Estimates, from a fitted model

compound | ML-estimated modulus of elasticity [GPa]
Ga1.76Ni0.24P, 120
Li$_{17}$Ni$_{4}$, 21
Mn$_{6}$Ga$_{7}$Ni$_{16}$, 120
Mn2Mo, 250
Sr$_{6}$DyBr$_{3}$N$_{3}$Cl$_{3}$, 56
Ti$_{0.7}$Zr$_{0.3}$B$_{2}$, 554
Ba$_{3}$Zr$_{2}$Se$_{7}$ [#136], 65
MgNi$_{2.4}$Co$_{0.6}$C$_{0.96}$, 160
GeTi$_{7}$, 150
HoGaPt$_{4}$, 190
Co$_{7}$S$_{6}$, 160
Ca0.05Sc0.95Ge [Cmcm], 150
Er$_{0.96}$Y$_{0.04}$Si, 170
RbNbN$_{2}$, 80
B$_{2}$Fe$_{0.665}$Mn$_{1.995}$Rh$_{5}$, 220
TeV$_{2}$, 110
Ta$_{0.198}$Al$_{0.335}$V$_{0.132}$Fe$_{0.335}$ [#194], 240
Nb$_{3.48}$Co$_{9.52}$, 260
boron dihydride (BH$_{2}$), 12
Ti$_{0.4268}$Ru$_{0.0132}$Ta$_{0.48}$Nb$_{0.08}$C, 518
Ti$_{0.88}$V$_{0.12}$C, 460
CoMg$_{1.33}$Pr$_{3.67}$, 43
CSc, 250
Ti$_{3}$Si$_{0.69}$Ge$_{0.31}$C$_{2}$, 320
Ba$_{2}$Co$_{17}$, 140
KLa(CoAs)$_{4}$, 100
Y$_{2}$Fe$_{2}$C$_{3}$, 160
Ta$_{0.1}$Fe$_{0.9}$, 220
BaCuGe, 57
Be$_{3}$CrN$_{4}$, 280
Zr$_{3}$Si$_{0.59}$Ge$_{0.41}$C$_{2}$, 290
Ca$_{0.4}$Fe$_{0.6}$TiSbCo$_{0.25}$, 120